Estimated by a model fitted to DFT

| compound | method | remark | work of separation [J/m²] |
|---|---|---|---|
| I4/mmm In(110) on Fm-3m Ag(111) | ML-estimated r2SCAN+rVV10 | - | 1.55 |
| perovskite CaSnO₃ (100) covered by hexagonal Nb₄AlC₃ (0001) | ML-estimated r2SCAN+rVV10 | this method failed a lab check: work of separation | 3.38 |
| Fddd Sc2Te3(001) on P43212 Cu2S(101) | ML-estimated r2SCAN+rVV10 | - | 0.6 |
| CsCl-type TbZn (100) covered by tetragonal TiGa₃ (001) | ML-estimated r2SCAN+rVV10 | - | 2.91 |
| hexagonal Ti₃Se₄ (101̄0) covered by cubic Co₂MnGa (110) | ML-estimated r2SCAN+rVV10 | - | 1.89 |
| Im-3m K(100) on Pnnm CaCl2(010) | ML-estimated r2SCAN+rVV10 | this method failed a lab check: work of separation | 0.27 |
| hexagonal Tm (0001) covered by delafossite PtCoO₂ (0001) | ML-estimated r2SCAN+rVV10 | - | 6.7 |
| zircon-type HfSiO₄ (100) covered by orthorhombic CaBr₂ (010) | ML-estimated r2SCAN+rVV10 | - | 0.71 |